rhombohedral Pd5CuSi (space group R3m) was studied in ML-r²SCAN, where its bulk modulus B_0 equals 173 GPa.
Within ML-r²SCAN, orthorhombic Ti2TaSe2N (space group Pmm2) is found to have a bulk modulus B_0 of 156 GPa.
Within ML-GGA-PBEsol, monoclinic Ge2AsTe6 (space group C2/c) is found to have a bulk modulus B_0 of 27.9 GPa.
tetragonal TaNi4Ga3 (space group I4/mmm) was studied in ML-GGA-PBEsol, where its bulk modulus B_0 equals 194 GPa.
monoclinic Lu2FeIrC2 (space group P21/c) was studied in ML-r²SCAN, where its bulk modulus B_0 equals 147 GPa.
triclinic Ba2Sb6O11 (space group P1) was studied in ML-r²SCAN, where its bulk modulus B_0 equals 29.5 GPa.
trigonal Rb3Lu(AsO4)2 (space group P-31m) was studied in ML-r²SCAN, where its bulk modulus B_0 equals 55 GPa.
monoclinic Y2CrFe4Ir2 (space group Pm) was studied in ML-r²SCAN, where its bulk modulus B_0 equals 131 GPa.